ML estimates for known or invented materials (not first-principles results).

Calculations on silver vacancy migration in Ag2ZnGeTe4 [I-4, No. 82] (path: the easiest) with ML-r2SCAN+rVV10 on a learned potential's paths yield an activation barrier for hopping of 0.65 eV.
Calculations on nickel vacancy migration in Ni2ZnGa4 [R-3m, No. 166] (path: the easiest) with ML-r2SCAN on a learned potential's paths yield an activation barrier for hopping of 1.54 eV.
Calculations on interstitial arsenic diffusion in BeSiAs2 [Pna21, No. 33] (path: the easiest) with ML-r2SCAN+rVV10 on a learned potential's paths yield an activation barrier for hopping of 0.44 eV.
Calculations on tin vacancy migration in Na6BeSn3Hg2S12 [Pm, No. 6] (ion charge: 3, path: the easiest) with ML-HSE06 on a learned potential's paths yield an activation barrier for hopping of 0.95 eV.